Estimated by a model fitted to DFT

crystal; space group; system; theory; result
α-Al2O3; R-3c; Fe on Al's site next to interstitial F; ML-HSE; association energy (positive means attraction) for neutral pair from neutral constituents 0.66 eV
zincblende gallium monoarsenide; F-43m; H–F defect pair (Hᵢ–F_As); ML-predicted HSE; association energy (positive means attraction) for (F_As–Hᵢ)¹⁺ formed from F_As⁰ + Hᵢ¹⁺ 1.96 eV
α-quartz SiO2; P3221; As on Si's site next to Re on Si's site; surrogate HSE; association energy (positive means attraction) for neutral pair from neutral constituents 1.86 eV
w-aluminium nitride; -; Be–As defect pair (Be_Al–As_N); surrogate HSE; association energy (positive means attraction) for neutral pair from neutral constituents 1.89 eV
4H-carborundum; -; vacancy–Te defect pair (Va_Si–Te_C); estimated HSE; association energy (positive means attraction) for (Te_C–Va_Si)¹⁻ formed from Te_C⁰ + Va_Si¹⁻ 5.99 eV
zincblende gallium monophosphide; -; La–Ca defect pair (La_Ga–Ca_Ga); surrogate HSE; association energy (positive means attraction) for (Ca_Ga–La_Ga)⁰ formed from Ca_Ga¹⁻ + La_Ga⁰ + h⁺ 0.11 eV
wurtzite gallium mononitride; P6₃mc; Cu–B defect pair (Cuᵢ–B_Ga); ML-HSE; association energy (positive means attraction) for Fermi level in the middle of the gap 0.83 eV
m-hafnium(IV) oxide; -; Re–Mg defect pair (Re_Hf–Mg_Hf); ML-predicted HSE; association energy (positive means attraction) for (Mg_Hf–Re_Hf)⁴⁻ formed from Mg_Hf²⁻ + Re_Hf²⁻ -0.8 eV
rutile germanium(IV) oxide; -; Sc–As defect pair (Sc_Ge–As_Ge); surrogate HSE; association energy (positive means attraction) for neutral pair from neutral constituents 3.86 eV
α-beryllium monoxide; -; Cl–Ti defect pair (Clᵢ–Ti_Be); surrogate HSE; association energy (positive means attraction) for (Ti_Be–Clᵢ)³⁺ formed from Ti_Be²⁺ + Clᵢ¹⁺ -1.36 eV
zincblende SiGe; -; O–O defect pair (Oᵢ–O_Si), chemically ordered alloy; surrogate HSE; association energy (positive means attraction) for Fermi level in the middle of the gap 1.08 eV
elemental silicon-I; -; complex formed by a vanadium interstitial defect and a H interstitial defect; ML-predicted HSE; association energy (positive means attraction) for (Hᵢ–vanadiumᵢ)⁰ formed from Hᵢ¹⁻ + vanadiumᵢ¹⁺ 1.86 eV
rhombohedral perovskite lanthanum aluminium oxide; -; Li–S defect pair (Liᵢ–S_O); surrogate HSE; association energy (positive means attraction) for neutral pair from neutral constituents 0.14 eV
monoclinic gallium sesquioxide; -; Sc–Be defect pair (Sc_Ga–Be_Ga); ML-estimated HSE; association energy (positive means attraction) for Fermi level at the host's own trapped hole's level 0.15 eV
β-trisilicon tetranitride; -; S–P defect pair (S_N–P_Si); ML-estimated HSE; association energy (positive means attraction) for (P_Si–S_N)²⁻ formed from P_Si¹⁻ + S_N¹⁻ 2.43 eV
monoclinic zirconium(IV) oxide; -; Hf–B defect pair (Hf_Zr–B_Zr); estimated HSE; association energy (positive means attraction) for neutral pair from neutral constituents 0 eV